Values estimated by a neural network for real and hypothetical materials (not calculations):

ML-r2SCAN+rVV10 with HSE06 band edges gives monolayer PdS2 contacted by VN(100) (remark: this method failed a lab check) an electron barrier of 0.4 eV.
ML-r2SCAN+rVV10 with HSE06 band edges predicts that monolayer PtSe2 on Ru(10-11) (remark: this method failed a lab check) has an electron barrier of 1.2 eV.
ML-r2SCAN+rVV10 with HSE06 band edges gives monolayer arsenene on TaC(100) (remark: this method failed a lab check) an electron barrier of 0.3 eV.
ML-r2SCAN+rVV10 with HSE06 band edges gives monolayer HfSe2 contacted by NiSi2(110) (remark: this method failed a lab check) an electron barrier of 0.3 eV.
ML-r2SCAN+rVV10 with HSE06 band edges predicts that monolayer MoTe2 contacted by NbC(100) (remark: this method failed a lab check) has an electron barrier of 0.3 eV.
ML-r2SCAN+rVV10 with HSE06 band edges gives monolayer HfS2 contacted by Ru(10-11) (remark: this method failed a lab check) an electron barrier of 0.5 eV.
ML-r2SCAN+rVV10 with HSE06 band edges gives monolayer BiOI contacted by TiS2 (remark: this method failed a lab check) an electron barrier of 1.1 eV.
ML-r2SCAN+rVV10 with HSE06 band edges predicts that monolayer WS2 contacted by Mo(110) (remark: this method failed a lab check) has an electron barrier of 0.8 eV.
ML-r2SCAN+rVV10 with HSE06 band edges gives monolayer Sb2Te3 contacted by Sn(101) (remark: this method failed a lab check) an electron barrier of -0.2 eV.
ML-r2SCAN+rVV10 with HSE06 band edges gives monolayer SnS2 contacted by PdBi2 (remark: this method failed a lab check) an electron barrier of 0.2 eV.
ML-r2SCAN+rVV10 with HSE06 band edges gives monolayer h-BN contacted by TiS2 (remark: this method failed a lab check) an electron barrier of 4.0 eV.
ML-r2SCAN+rVV10 with HSE06 band edges predicts that monolayer SnSe contacted by V(110) (remark: this method failed a lab check) has an electron barrier of 0.7 eV.
ML-r2SCAN+rVV10 with HSE06 band edges predicts that monolayer PtS2 contacted by AuIn2(111) (remark: this method failed a lab check) has an electron barrier of 0.8 eV.
ML-r2SCAN+rVV10 with HSE06 band edges predicts that monolayer HfSe2 contacted by VTe2 (remark: this method failed a lab check) has an electron barrier of 0.3 eV.
ML-r2SCAN+rVV10 with HSE06 band edges predicts that monolayer MoSi2N4 on graphite (remark: this method failed a lab check) has an electron barrier of 1.0 eV.
ML-r2SCAN+rVV10 with HSE06 band edges predicts that monolayer WSe2 contacted by Re(10-10) (remark: this method failed a lab check) has an electron barrier of 0.7 eV.
ML-r2SCAN+rVV10 with HSE06 band edges predicts that monolayer SnSe2 contacted by Bi(01-12) (remark: this method failed a lab check) has an electron barrier of 0.1 eV.
ML-r2SCAN+rVV10 with HSE06 band edges gives monolayer BiOI contacted by Ga(010) (remark: this method failed a lab check) an electron barrier of -0.4 eV.
ML-r2SCAN+rVV10 with HSE06 band edges predicts that monolayer WSSe (S side down) contacted by Ti2CCl2 (remark: this method failed a lab check) has an electron barrier of 0.7 eV.
ML-r2SCAN+rVV10 with HSE06 band edges predicts that monolayer antimonene contacted by HfN(100) (remark: this method failed a lab check) has an electron barrier of 0.6 eV.
ML-r2SCAN+rVV10 with HSE06 band edges predicts that monolayer Sb2Te3 on Ta(110) (remark: this method failed a lab check) has an electron barrier of -0.1 eV.
ML-r2SCAN+rVV10 with HSE06 band edges gives monolayer PdSe2 contacted by MoSi2(110) (remark: this method failed a lab check) an electron barrier of 0.8 eV.
ML-r2SCAN+rVV10 with HSE06 band edges predicts that monolayer GeS contacted by TaN(100) (remark: this method failed a lab check) has an electron barrier of 0.8 eV.
ML-r2SCAN+rVV10 with HSE06 band edges predicts that monolayer SnSe2 on Mg(0001) (remark: this method failed a lab check) has an electron barrier of 0.1 eV.
ML-r2SCAN+rVV10 with HSE06 band edges predicts that monolayer ZrNCl contacted by NiSi2(110) (remark: this method failed a lab check) has an electron barrier of 0.3 eV.
ML-r2SCAN+rVV10 with HSE06 band edges gives monolayer GaS contacted by Bi(01-12) (remark: this method failed a lab check) an electron barrier of 0.6 eV.
ML-r2SCAN+rVV10 with HSE06 band edges predicts that monolayer SnSe2 contacted by ZrN(100) (remark: this method failed a lab check) has an electron barrier of 0.0 eV.
ML-r2SCAN+rVV10 with HSE06 band edges gives monolayer ZrS3 on IrO2(110) (remark: this method failed a lab check) an electron barrier of 0.8 eV.
ML-r2SCAN+rVV10 with HSE06 band edges gives monolayer MoSSe (S side down) contacted by ZrC(100) (remark: this method failed a lab check) an electron barrier of 0.1 eV.
ML-r2SCAN+rVV10 with HSE06 band edges predicts that monolayer MoSSe (S side down) on Cu3Au(111) (remark: this method failed a lab check) has an electron barrier of 0.4 eV.
ML-r2SCAN+rVV10 with HSE06 band edges gives monolayer ZrSe2 contacted by 1T-TaSe2 (remark: this method failed a lab check) an electron barrier of 0.3 eV.
ML-r2SCAN+rVV10 with HSE06 band edges predicts that monolayer BiOBr contacted by NbSe2 (remark: this method failed a lab check) has an electron barrier of 0.9 eV.